Approximate values: calculated results with some random noise added.

[approximate r²SCAN+rVV10 with HSE06 band edges] The valence band lineup (film measured from the substrate) for a film of tetragonal AgLaOS(001) on cubic RbI(100) is about 1.47 eV.
Approximate DFT (r2SCAN) puts the E_f^vac for Ge migration by the vacancy mechanism in Mo (Im-3m, bcc, on Mo's site, paired with a vacancy of Mo) at 3.2 eV.
For the PtTeSe/WS2 vdW heterojunction (remark: this method failed a lab check: barrier for holes), we find the approximate r²SCAN+rVV10 with HSE06 band edges valence band lineup (bottom layer measured from the top layer) to be about 0.0 eV.
For the β-Ga1.25Al0.75O3–β-Ga2O3 heterointerface (substrate: β-Al0.75Ga1.25O3(010)) (remark: this method failed a lab check: barrier for holes), the valence band lineup (first layer measured from the second layer) at the approximate dielectric-dependent hybrid+SOC level of theory is -0.06 eV.
Q: What is the approximate DFT (r2SCAN) segregation energy relative to bulk germanium for Te substituting for Ge or Si at the interface between Si0.5Ge0.5 and the Ge(001) substrate (1.55×10¹⁴ per cm²) (remark: the alloy is an ordered stand-in)? A: -0.2 eV.
The predicted W_sep for orthorhombic Rh2O3(100) with an orthorhombic CdP2(100) overlayer, using approximate r²SCAN+rVV10, is 2.3 J/m².
With the approximate hybrid DFT (HSE06) functional, the association energy for neutral defects (> 0 is attractive) for a N–vacancy defect pair (NC–VSi) in 3C-SiC (F-43m, #216) (remark: v_Si can rearrange into a lower defect) works out to 3.1 eV.
Within the approximate hybrid DFT (HSE06) approximation, the (0/+1) level's depth below the conduction band minimum for a vacancy–vacancy defect pair (VSi–VSi) in diamond cubic Si (Fd-3m, #227) takes the value 1.54 eV.
